Surrogate-model predictions

formula & space group & case & theory & remark & result \\
\hline
SiC & F-43m & Zr migration by the interstitial mechanism, 3C, charge 0 & surrogate r²SCAN & - & migration barrier 1.71 eV \\
monoclinic HfO2 & P21/c & Al on Hf's site next to Hf on O's site & ML-estimated HSE & shallow levels aren't counted & (-/2-) thermodynamic transition level above the valence band edge 5.22 eV \\
corundum (Al$_{2}$O$_{3}$) & - & Ge$_{\mathrm{Al}}$–Mn$_{\mathrm{i}}$ pair & ML-predicted HSE & shallow levels aren't counted & (5+/4+) thermodynamic transition level above the valence band edge 0.19 eV \\